Properties predicted by machine learning (not first-principles results).

Cs4LuTe2O2F11 (space group P-1) / ML-r²SCAN / electron effective mass 4.0 mₑ
Sr₂Ca₃Ti₂O₉ (space group No. 2) / ML-r2SCAN, without spin-orbit coupling, over all directions / electron effective mass 1.51 mₑ
In₂Mo₃O₁₀(SO₃)₂·H₂O (space group No. 11) / ML-r²SCAN / electron effective mass 5.3 mₑ
Zn2OTe (space group Pna21) / ML-r²SCAN / electron effective mass 0.141 mₑ
TaCrBi3Mo3O16 (space group Pna21) / ML-r2SCAN+U / electron effective mass 2.46 mₑ
CsLiGe₃B₂C₁₇ (space group No. 119) / ML-r²SCAN / electron effective mass 0.51 mₑ
RbAsI6 (space group C2/c) / ML-r2SCAN+rVV10 / electron effective mass 0.48 mₑ
Mg(NH₂)F (space group No. 73) / ML-r²SCAN / electron effective mass 0.49 mₑ
MgRu2Se5 (space group Pmn21) / ML-r2SCAN+rVV10 / electron effective mass 0.96 mₑ
sodium triborate (space group No. 15) / ML-r²SCAN / electron effective mass 0.61 mₑ
RbCdScS₃ (space group No. 63) / ML-r²SCAN / electron effective mass 1.45 mₑ
Co₂PtCl₆ (space group No. 148) / ML-r2SCAN+rVV10 / electron effective mass 8.3 mₑ
Li₄GaS₄ (space group No. 12) / ML-r²SCAN / electron effective mass 1.28 mₑ
CuC4NH3I (space group P-1) / ML-r2SCAN+rVV10 / electron effective mass 4.1 mₑ
Sr₂Zn₃O₅ (space group No. 71) / ML-r²SCAN / electron effective mass 0.33 mₑ
Na₃Ni₂OsO₆ (space group No. 12) / ML-r2SCAN+U / electron effective mass 4.4 mₑ
BaLaAuSe3 (space group Cmcm) / ML-r2SCAN+rVV10, without spin-orbit coupling, over all directions / electron effective mass 0.72 mₑ
NiPtCl₆ (space group No. 163) / ML-r2SCAN+U+rVV10 / electron effective mass 6.6 mₑ
K₁₃V₆Zn₃Mo₃F₄₆ (space group No. 2) / ML-r2SCAN+U / electron effective mass 24.3 mₑ
Cs₅SnGeP₄ (space group No. 63) / ML-r²SCAN / electron effective mass 1.56 mₑ
HfUMo2O11 (space group R-3m) / ML-r2SCAN+U / electron effective mass 8.2 mₑ
NaZnAlF₆ (space group No. 163) / ML-r²SCAN / electron effective mass 0.59 mₑ
Fr₃RbTe₂ (space group No. 115) / ML-r2SCAN+rVV10 / electron effective mass 0.277 mₑ
TlSc(BO₃)₂ (space group No. 148) / ML-r2SCAN+rVV10 / electron effective mass 0.85 mₑ
Cu₂ZnSiSe₂S₂ (space group No. 31) / ML-r²SCAN / electron effective mass 0.213 mₑ
BaSr₂Fe₈O₁₅ (space group No. 14) / ML-r2SCAN+U / electron effective mass 30 mₑ
Cs₃Rb₃PbCl₈ (space group No. 102) / ML-r2SCAN+rVV10 / electron effective mass 1.17 mₑ
CsKGeBr₄ (space group No. 107) / ML-r2SCAN+rVV10 / electron effective mass 0.255 mₑ
CuB₄H₁₂C₁₅I₂N₄ (space group No. 2) / ML-r2SCAN+rVV10 / electron effective mass 7.6 mₑ
SrBi₂NiSe₅ (space group No. 12) / ML-r²SCAN / electron effective mass 1.10 mₑ
C₁₂H₁₁NO₇ (space group No. 2) / ML-HSE06 with spin-orbit coupling where it matters, over all directions / electron effective mass 6.5 mₑ
CsCdNpS₃ (space group No. 63) / ML-r2SCAN+rVV10 / electron effective mass 0.58 mₑ